Note: every value here is a machine-learned estimate of the named method's result; none was calculated or measured. Some random noise has been added.

In surrogate HSE06, the association energy (energy released on pairing, with all species neutral) associated with Mg on the Si sublattice in the first coordination shell of substitutional Fe on the Si site in SiGe, ordered as zinc blende (the real alloy is random) is 0.4 eV.
For a system consisting of the Sn(100)/β-YF3-type YF3(010) junction incorporating O at 0.92 monolayer coverage (remark: not checked against measurements), the surrogate r2SCAN relaxed separation work (lower of the values for leaving the impurity on the film or on the substrate) is 0.2 J/m².
When Au at an interstitial site placed at the amorphous Y2Zr2O7-on-Si3Ge(001) interface (remark: an idealized interface; a learned potential made the glass) is treated with surrogate r2SCAN, the interfacial dopant segregation energy is -1.9 eV.
Next is Ir(001) in contact with TiO2(100) (rutile structure) across an interface containing 1.2e15 P atoms per square centimetre (remark: this method failed a lab check: a work of adhesion's change between two substrates), where surrogate r2SCAN+rVV10 puts the work of separation after relaxation at about 0.3 J/m².
Within the surrogate r2SCAN approximation, the interfacial work of separation (both surfaces relaxed, impurity retained by the one that binds it more strongly) for a layer of Co(0001) on a substrate of LaScO3(100) (orthorhombic perovskite structure) with B at a coverage of 1/2 ML sandwiched between them (remark: not checked against measurements) takes the value 1.6 J/m2.
For a system consisting of a single In4V defect in Ge after capturing N at an interstitial site (remark: all defects neutral), the surrogate HSE06 interstitial-to-cluster binding energy is about 3.2 eV.
The value we adopt for the surrogate HSE06 defect binding energy (pair and separate parts all uncharged, positive means bound) of the 1NN complex of an interstitial Ta atom with interstitial O in Si (Fd-3m) is 0.5 eV.
The surrogate HSE06 neutral binding energy (referenced to the two isolated neutral defects, positive if pairing is favoured) for a single In atom replacing Be with the C-on-Be substitution as its nearest neighbour in wurtzite BeO is 0.1 eV.
